{"compound": "C12H20SrN12Na2O18", "space_group": "#2", "method": "ML-r2SCAN+rVV10 shifted to the HSE06 gap", "refractive index at 589 nm": 1.7}
{"compound": "KRbLi2GeO4", "space_group": "#1", "method": "ML-DFT (r2SCAN)", "vibrational free energy (298 K) [meV/atom]": 28}
{"compound": "HfFeCo2Cu2Se8", "space_group": "Pnma", "method": "ML-DFT (r2SCAN)", "remark": "probably metallic, and in good metals electrons carry most of the heat", "minimum lattice thermal conductivity [W/(m K)]": 0.68}
{"compound": "A-type Nd2O3 (01-11) with a trigonal SiO2 (01-11) overlayer, lattice match 2", "method": "ML-r2SCAN+rVV10", "interface dipole [eV]": 2.7}
{"compound": "Ga4Au2O", "space_group": "#139", "method": "ML-DFT (r2SCAN)", "reflectance (550 nm) [%]": 64}
{"compound": "NdCr2", "space_group": "#74", "method": "ML-DFT (r2SCAN)", "lowest plasmon [eV]": 12}
{"compound": "La3Ce2V2N4", "space_group": "I4/mmm", "method": "ML-DFT (r2SCAN)", "reflectance (dip in reflectance) [%]": 35}
{"compound": "Sm4AuCSe2", "space_group": "#10", "method": "ML-DFT (r2SCAN)", "states at Fermi level [per eV per atom]": 0.54}